Estimates, from a fitted model

Columns: ML-estimated band gap [electron volts]; ML-estimated point of fusion [K]; ML-estimated formation enthalpy [eV/atom]; ML-estimated thermal conductivity [W m⁻¹ K⁻¹]
Ga₂Be₃Ge₆O₁₈ 6.00, 1744, -2.2, 6.9
Ca2La5BrO9 4.91, 2227, -3.5, 2.24
Zr₀.₈₁S₁.₇₅O₀.₂₅ 1.96, 1594, -1.9, 3.17
Yb₀.₄₃Bi₀.₅₇CeS₃ 1.11, 1700, -1.8, 0.78
CuHg₃Se₂Cl₄ 1.86, 703, -0.60, 0.468
Cu₂.₀₇Zn₁.₀₆Ge₀.₈₁₇Si₀.₀₄₃Sn₀.₁Se₄ 1.37, 1131, -0.46, 2.56
Tl₆CuSe₂O₁₀ 2.31, 857, -0.9, 0.86
HgKBr₃ 3.10, 570, -1.2, 0.360
AuMgN₂ 1.43, 1351, -0.16, 19.4
Na₂ZnSi₂Hg₃S₉ 2.81, 977, -0.76, 0.59
W₀.₅Mo₀.₅O₂ 0.91, 1970, -2.1, 13.5
MgCu2SnSb4Te10 0.39, 802, -0.24, 0.67
Mg0.52Mn0.48GeN2 2.81, 1671, -0.61, 12.4
Zn₀.₁Mn₀.₉Ga₂Se₄ 2.53, 1277, -0.79, 2.69
Mn₀.₀₄Cd₀.₉₆O 2.45, 1529, -1.4, 5.9
GaAs0.96P0.04 1.45, 1410, -0.42, 18.9
Cs₂Se 3.26, 919, -1.3, 0.78
Sr2GdGaSe5 2.32, 1440, -1.8, 0.82
Y₀.₀₂In₁.₉₈O₃ 3.38, 2104, -1.9, 9.9
Tl₀.₈₅Ba₀.₁₅SbSe₂ 0.94, 864, -0.43, 0.51
Ba₀.₀₅Mg₀.₉₅Te 3.42, 1407, -1.1, 3.22
Co3B0.5Sc1.5O6 2.81, 1814, -2.3, 3.21
Cd₀.₂GeZn₀.₈As₂ 1.02, 1049, -0.19, 5.3
PbCu₂Te₂ 0.48, 1033, -0.23, 0.81
Bi₆Sn₆InKTe₁₇ 0.25, 796, -0.32, 0.473
InAs₀.₄₁P₀.₅₉ 0.94, 1229, -0.34, 16.9
Sn₀.₅Ge₀.₅Se 0.95, 869, -0.38, 0.97
AgZnAs 0.43, 1017, -0.13, 1.57
Sr2NbO2 0.79, 1882, -2.3, 3.35
Cs₂Sb₈Se₃ 1.08, 766, -0.39, 0.70
NaP₂S₁₀Y₃ 2.89, 1266, -1.5, 1.21
Sr5MgZnTe7 2.47, 1537, -1.6, 1.01